Surrogate-model predictions

estimated r2SCAN+rVV10 run on Fm-3m VH2(111) on Fm-3m Al(110) finished: work of separation = 1.5 J/m²
estimated r2SCAN+rVV10 run on MgI2(01-11)/Cs2S3(010) finished: work of separation = 0.3 J/m²
estimated r2SCAN+rVV10 run on CeO2(110)/cubic C(111) finished: work of separation = 1.5 J/m²
estimated r2SCAN+rVV10 run on Fm-3m RbI(110) on Ima2 Ca2Ga2O5(010) finished: work of separation = 0.6 J/m²
estimated r2SCAN+rVV10 run on hexagonal Si3N4(10-10)/CaI2(0001) finished: work of separation = 0.3 J/m²
estimated r2SCAN+rVV10 run on P63/mmc Co(0001) on P63/mmc Tl(10-11) finished: work of separation = 2 J/m²
estimated r2SCAN+rVV10 run on Zn(10-10)/Ru(10-11) finished: work of separation = 4.3 J/m²
estimated r2SCAN+rVV10 run on I4/mmm Sr2ZnN2(001) on R-3m KBiS2(11-20) finished: work of separation = 0.5 J/m²
estimated r2SCAN+rVV10 run on NbB2(0001)/Sr3BiN(110) (remark: this method failed a lab check: work of separation) finished: work of separation = 1.3 J/m²
estimated r2SCAN+rVV10 run on CoPt(101)/BaHI(001) (remark: this method failed a lab check: work of separation) finished: work of separation = 0.8 J/m²
estimated r2SCAN+rVV10 run on V2AlC(0001)/TmIn3(100) finished: work of separation = 3.5 J/m²
estimated r2SCAN+rVV10 run on Fm-3m Al(111) on Pnma NdBO3(100) (remark: this method failed a lab check: work of separation) finished: work of separation = 1.1 J/m²
estimated r2SCAN+rVV10 run on Pd3P2S8(0001)/RbBr(100) finished: work of separation = 0.1 J/m²
estimated r2SCAN+rVV10 run on K(110)/LaInO3(100) stack (remark: this method failed a lab check: a work of adhesion's change between two substrates) finished: work of separation = 0.9 J/m²
estimated r2SCAN+rVV10 run on LiGa(110)/Mo3Si(110) finished: work of separation = 3.2 J/m²
estimated r2SCAN+rVV10 run on SrHg(100)/Er(10-10) finished: work of separation = 2 J/m²
estimated r2SCAN+rVV10 run on Be(10-11)/AgBr(111) (remark: this method failed a lab check: work of separation) finished: work of separation = 1.1 J/m²
estimated r2SCAN+rVV10 run on TiN(100)/BaH2(001) (remark: this method failed a lab check: work of separation) finished: work of separation = 0.8 J/m²
estimated r2SCAN+rVV10 run on TiSi2(021) [Cmcm]/SrSn2As2(0001) finished: work of separation = 0.8 J/m²
estimated r2SCAN+rVV10 run on Fm-3m Rh2P(111) on Pnma NiGe(011) finished: work of separation = 2.4 J/m²
estimated r2SCAN+rVV10 run on Hf(10-11)/RbErO2(10-14) (remark: this method failed a lab check: work of separation) finished: work of separation = 1.5 J/m²
estimated r2SCAN+rVV10 run on Si(110)/Xe(110) finished: work of separation = 0.2 J/m²
estimated r2SCAN+rVV10 run on Pb(001)/N-terminated ε-TaN-structured TaN(11−21) stack (remark: this method has passed no lab check, and failed one on pairs that react) finished: work of separation = 1.1 J/m²
estimated r2SCAN+rVV10 run on YbIn(111)/Li2Te(111) (remark: this method failed a lab check: work of separation) finished: work of separation = 0.6 J/m²